Machine-learning estimates for real and hypothetical materials (not calculations):

Ca2InB2O6F [Pmn21, #31] | ML-HSE06 with spin-orbit coupling | estimated band gap 5.36 eV
InSr2LiTe4 [Pmn21, #31] | ML-HSE06 | estimated band gap 2.11 eV
GaNbSbO5 [P-3m1] | ML-HSE06 | estimated band gap 0.12 eV
NbLaS4 [I41/amd, #141] | ML-HSE06 | estimated band gap 2.43 eV
SrPt2S3 [P41212] | ML-G0W0 with spin-orbit coupling | estimated band gap 2.17 eV
phenakite-type ZnLiPO4 | ML-HSE06 | estimated band gap 6.27 eV
CaUTl4Br2Cl9 [C2/m] | ML-HSE06 | estimated band gap 2.74 eV
FrZrTlCu2O4 [P21/c] | ML-HSE06 | estimated band gap 2.43 eV
NaHf2N3 [I4/mmm] | ML-GW (G0W0 from r2SCAN) | estimated band gap 2.45 eV
NbHfAlO6 [P42nm, #102] | ML-HSE06 | estimated band gap 3.96 eV
NiBa2P2 [P-1, #2] | ML-HSE06 | estimated band gap 0.07 eV
SiAsS2 [I-4, #82] | ML-HSE06 | estimated band gap 2.05 eV